Crystal; Method; Remark; Schottky barrier height for electrons [eV]
ScGe(111) [Cmcm]/In2Si2O7(010) [C2/m]; ML-r²SCAN+rVV10 with HSE06 band edges; this method failed a lab check; 0.72
NbN(10-10) [P-6m2]/Sr2PdO3(001) [Immm]; ML-r²SCAN+rVV10 with HSE06 band edges; this method failed a lab check; 1.20
PdCoO2(0001) [R-3m]/BaO2H2(001) [P2_1/c]; ML-r²SCAN+rVV10 with HSE06 band edges; this method failed a lab check; 2.31
P6/mmm YSi2(10-10) on Fm-3m LaP(100); ML-r²SCAN+rVV10 with HSE06 band edges; this method failed a lab check; -0.40